Surrogate-model predictions

| formula | functional | remark | work of separation [J/m²] |
|---|---|---|---|
| tetragonal TaMoN (001)/hexagonal Ru₂B₃ (101̄1) | ML-predicted r2SCAN+rVV10 | - | 2.28 |
| Fm-3m Xe(100) on I-4 ZnIn2Te4(100) | ML-predicted r2SCAN+rVV10 | - | 0.16 |
| Pm-3m Ti3InN(100) on R-3m Ti8C5(01-12) | ML-predicted r2SCAN+rVV10 | - | 4.74 |
| Hf(0001) on Nb2C(01−11) (anti-CdI2 structure) | ML-predicted r2SCAN+rVV10 | this method has passed no lab check, and failed one on pairs that react | 4.08 |
| orthorhombic NiSi (001)/tetragonal Ba₄As₂O (001) | ML-predicted r2SCAN+rVV10 | this method failed a lab check: work of separation | 1.57 |
| P6/mmm SrAg5(11-21) on Pnma SrCaGe(001) | ML-predicted r2SCAN+rVV10 | this method failed a lab check: work of separation | 1.34 |
| orthorhombic CrB (111)/matlockite-type PbBrF (001) | ML-predicted r2SCAN+rVV10 | this method failed a lab check: work of separation | 0.45 |
| β-Ba₂TiO₄ (101̄)/cubic CuCl (110) | ML-predicted r2SCAN+rVV10 | - | 0.74 |